Estimated by a model fitted to DFT

formula & functional & remark & result \\
\hline
cubic Fe(100) on a cubic TiIr3(111) substrate & estimated r2SCAN+rVV10 & - & ideal work of separation (W_sep) 4.61 J/m2 \\
tetragonal CuAu(001) on a sodalite-type Ca4Al6O13(100) substrate & estimated r2SCAN+rVV10 & this method failed a lab check: work of separation & ideal work of separation (W_sep) 1.08 J/m2 \\
hcp Os(0001) on a cubic GaAs(100) substrate & estimated r2SCAN+rVV10 & this method failed a lab check: work of separation & ideal work of separation (W_sep) 3.05 J/m2 \\
tetragonal ZrO2(100) on an orthorhombic AlGaN2(100) [wurtzite (11-20)] substrate & estimated r2SCAN+rVV10 & - & ideal work of separation (W_sep) 2.11 J/m2 \\
orthorhombic Cr3C2(101) on a cubic CsF(100) substrate & estimated r2SCAN+rVV10 & this method failed a lab check: work of separation & ideal work of separation (W_sep) 0.66 J/m2 \\
NaCl-type ThGe(100) on an orthorhombic Cs2P3(001) substrate & estimated r2SCAN+rVV10 & this method failed a lab check: work of separation & ideal work of separation (W_sep) 0.25 J/m2 \\
P4/mcc NbTe4(100) on Im-3m Ta(100) & estimated r2SCAN+rVV10 & - & ideal work of separation (W_sep) 2.92 J/m2 \\
fcc Ni(110) on an orthorhombic Si2N2O(100) substrate & estimated r2SCAN+rVV10 & this method failed a lab check: work of separation & ideal work of separation (W_sep) 2.39 J/m2 \\
Pnma SrZrO3(010) on Pm-3m KMgH3(100) & estimated r2SCAN+rVV10 & - & ideal work of separation (W_sep) 0.9 J/m2 \\
hexagonal LiO(11-20) on a cubic K2Se(110) substrate & estimated r2SCAN+rVV10 & - & ideal work of separation (W_sep) 0.92 J/m2 \\
spinel MgSc2S4(110) on a cubic ZnS(110) substrate & estimated r2SCAN+rVV10 & - & ideal work of separation (W_sep) 0.62 J/m2 \\
orthorhombic AgCuS(010) on a cubic ZnAl2O4(110) substrate & estimated r2SCAN+rVV10 & - & ideal work of separation (W_sep) 0.77 J/m2 \\
R-3m RbHoSe2(10-14) on Pnna BiNbO4(010) & estimated r2SCAN+rVV10 & - & ideal work of separation (W_sep) 0.53 J/m2 \\
C15 YRh2(100) on a monoclinic HfSe3(001) substrate & estimated r2SCAN+rVV10 & this method failed a lab check: work of separation & ideal work of separation (W_sep) 1.77 J/m2 \\
P63/mmc Ti2GaN(0001) on I-42m Zr3GeO8(101) & estimated r2SCAN+rVV10 & this method failed a lab check: work of separation & ideal work of separation (W_sep) 3.35 J/m2 \\
orthorhombic ZrPtGe(100) on a tetragonal Cr5B3(101) substrate & estimated r2SCAN+rVV10 & - & ideal work of separation (W_sep) 4.38 J/m2 \\
L12 Ni3Si(110) on a cubic YPd3(100) substrate & estimated r2SCAN+rVV10 & - & ideal work of separation (W_sep) 3.61 J/m2 \\
Ca(001) bonded to TaB(111) (CrB type) & estimated r2SCAN+rVV10 & this method has passed no lab check, and failed one on pairs that react & separation work 2.18 J/m2 \\
Zn(0001) bonded to W5Si3(101) (W5Si3 type) & estimated r2SCAN+rVV10 & this method has passed no lab check, and failed one on pairs that react & separation work 2.65 J/m2 \\
Imma NiFe2O4(100) [spinel (110)] on P21/m TiS3(001) & estimated r2SCAN+rVV10 & - & ideal work of separation (W_sep) 0.38 J/m2 \\
hexagonal WSe2(0001) on a monoclinic LuTaO4(010) substrate & estimated r2SCAN+rVV10 & - & ideal work of separation (W_sep) 0.28 J/m2 \\
cubic YIr2(111) on a fcc Pt(111) substrate & estimated r2SCAN+rVV10 & - & ideal work of separation (W_sep) 4.56 J/m2 \\
CsCl-type NdCd(110) on a cubic GeTe(100) substrate & estimated r2SCAN+rVV10 & this method failed a lab check: work of separation & ideal work of separation (W_sep) 1.55 J/m2 \\
P-3m1 Ta2C(01-11) on P63/mmc AgAlO2(10-10) & estimated r2SCAN+rVV10 & this method failed a lab check: work of separation & ideal work of separation (W_sep) 1.98 J/m2 \\
cubic Li2AgSb(100) on a cubic CaTe(100) substrate & estimated r2SCAN+rVV10 & - & ideal work of separation (W_sep) 0.93 J/m2 \\
tetragonal Ni2B(101) on a hexagonal Sc5Si3(0001) substrate & estimated r2SCAN+rVV10 & - & ideal work of separation (W_sep) 3.69 J/m2 \\
hexagonal MoSe2(0001) on an orthorhombic BaSiO3(001) substrate & estimated r2SCAN+rVV10 & - & ideal work of separation (W_sep) 0.33 J/m2 \\
P63/mmc ScTe(10-10) on R-3m Bi(0001) & estimated r2SCAN+rVV10 & - & ideal work of separation (W_sep) 0.32 J/m2 \\
Fm-3m ErSb(100) on I-42d AgAlSe2(101) & estimated r2SCAN+rVV10 & this method failed a lab check: work of separation & ideal work of separation (W_sep) 0.83 J/m2 \\
cubic Cu3TaSe4(110) on an orthorhombic RuGa2(111) substrate & estimated r2SCAN+rVV10 & - & ideal work of separation (W_sep) 1.14 J/m2 \\
orthorhombic AuSn4(001) on a bcc Mo(110) substrate & estimated r2SCAN+rVV10 & - & ideal work of separation (W_sep) 2.76 J/m2 \\
tetragonal W2B(101) on a PbFCl-type LaSF(101) substrate & estimated r2SCAN+rVV10 & this method failed a lab check: work of separation & ideal work of separation (W_sep) 1.6 J/m2 \\